{"formula": "monoclinic SrFeGe2", "sg": "#11", "xc": "ML-r2SCAN, quasi-harmonic to first order", "mean linear thermal expansion coefficient at 300 K from r2SCAN [×10⁻⁶ K⁻¹]": 15.4}
{"formula": "monoclinic GeTi2O6", "sg": "#5", "xc": "ML-r2SCAN, quasi-harmonic to first order", "mean linear thermal expansion coefficient at 300 K from r2SCAN [×10⁻⁶ K⁻¹]": 7.2}
{"formula": "GaSnTaO6", "sg": "P312", "xc": "ML-r2SCAN", "average linear thermal expansion coefficient at 300 K [×10⁻⁶ K⁻¹]": 5.0}
{"formula": "Be3ZnSe4", "sg": "P-43m", "xc": "ML-r2SCAN, quasi-harmonic to first order", "mean linear thermal expansion coefficient at 300 K from r2SCAN [×10⁻⁶ K⁻¹]": 7.9}
{"formula": "orthorhombic LaZnAl", "sg": "#46", "xc": "ML-r2SCAN", "average linear thermal expansion coefficient at 300 K [×10⁻⁶ K⁻¹]": 14.0}
{"formula": "rhombohedral RaSr3P8Ru8", "sg": "#166", "xc": "ML-r2SCAN", "average linear thermal expansion coefficient at 300 K [×10⁻⁶ K⁻¹]": 8.8}
{"formula": "rhombohedral Cs3Al2SbPb3", "sg": "#166", "xc": "ML-r2SCAN, quasi-harmonic to first order", "mean linear thermal expansion coefficient at 300 K from r2SCAN [×10⁻⁶ K⁻¹]": 22.5}
{"formula": "tetragonal ZrCuSn3", "sg": "#107", "xc": "ML-r2SCAN+rVV10, quasi-harmonic to first order", "mean linear thermal expansion coefficient at 300 K from r2SCAN [×10⁻⁶ K⁻¹]": 13.9}
{"formula": "NaLiB2C2", "sg": "P-3m1", "xc": "ML-r2SCAN, quasi-harmonic to first order", "mean linear thermal expansion coefficient at 300 K from r2SCAN [×10⁻⁶ K⁻¹]": 9.6}
{"formula": "tetragonal Sr3Zn10In3Sb3Rh9", "sg": "#121", "xc": "ML-r2SCAN", "average linear thermal expansion coefficient at 300 K [×10⁻⁶ K⁻¹]": 11.7}
{"formula": "TiAl2Ge", "sg": "Pmma", "xc": "ML-r2SCAN", "average linear thermal expansion coefficient at 300 K [×10⁻⁶ K⁻¹]": 13.4}
{"formula": "monoclinic ordered Ca0.5Sr0.5Te", "sg": "#8", "xc": "ML-r2SCAN+rVV10, quasi-harmonic to first order", "mean linear thermal expansion coefficient at 300 K from r2SCAN [×10⁻⁶ K⁻¹]": 13.8}
{"formula": "W2AlC", "sg": "P63/mmc", "xc": "ML-r2SCAN", "average linear thermal expansion coefficient at 300 K [×10⁻⁶ K⁻¹]": 6.6}
{"formula": "hexagonal SrBeGe", "sg": "#194", "xc": "ML-r2SCAN", "average linear thermal expansion coefficient at 300 K [×10⁻⁶ K⁻¹]": 12.4}
{"formula": "triclinic LaMnO3", "sg": "#2", "xc": "ML-r2SCAN+U", "average linear thermal expansion coefficient at 300 K [×10⁻⁶ K⁻¹]": 9.5}
{"formula": "tetragonal V2Co2Rh", "sg": "#127", "xc": "ML-r2SCAN", "average linear thermal expansion coefficient at 300 K [×10⁻⁶ K⁻¹]": 8.7}